Estimated by a model fitted to DFT

Zr3O (11-23)/Cu2CdSiTe4 (001) interface / ML-predicted r²SCAN+rVV10 (remark: this method failed a lab check: work of separation) / work of separation (WoS): 2.24 J m-2
Ta(110) on HfSiO4(100) (zircon structure) / ML-predicted r²SCAN+rVV10 (remark: this method failed a lab check: a work of adhesion's change between two substrates) / interfacial cleavage energy: 1.61 J m-2